| Crystal | Symmetry | System | Method | Remark | Result |
|---|---|---|---|---|---|
| Co<sub>3</sub>Zn<sub>3</sub>S | I4/mmm | Co_Zn + Zn_Co antisite pair, charge: 0 | ML-DFT (r2SCAN) | - | formation energy of a close antisite pair 0.62 eV |
| BeGaAl<sub>2</sub>GeN<sub>5</sub> | Cmc2<sub>1</sub> | - | ML-DFT (r2SCAN) | - | estimated band gap 3.58 eV |
| Ga(010)/monolayer PdS<sub>2</sub> junction | - | - | ML-r²SCAN+rVV10 with HSE06 band edges | this method failed a lab check | barrier height Φ<sub>Bn</sub> 0.63 eV |
| a-HfO<sub>2</sub>/crystalline W<sub>3</sub>TiN<sub>4</sub> interface | - | - | ML-DFT (r2SCAN) | a learned potential made the glass | unrelaxed work of separation 2.39 J/m2 |
| SiO<sub>2</sub>(100) (rutile type)/Bi(0001) interface | - | - | ML-r²SCAN+rVV10 with HSE06 band edges | - | barrier height Φ<sub>Bn</sub> 2.01 eV |
| NbFe<sub>2</sub>Rh<sub>3</sub>(111) surface | P4/nmm | - | ML-DFT (r2SCAN) | - | vacuum work function 4.35 eV |
| Si<sub>6</sub>As<sub>8</sub>Se<sub>3</sub> | P31m | Va<sub>As</sub> | ML-hybrid DFT (HSE06) | further charges may be stable | acceptor ionization energy (0/1−) 0.55 eV |
| Sr<sub>6</sub>MnAl<sub>8</sub>Zn<sub>4</sub> | I4/mmm | - | ML-DFT (r2SCAN) | - | shear modulus 29.6 GPa |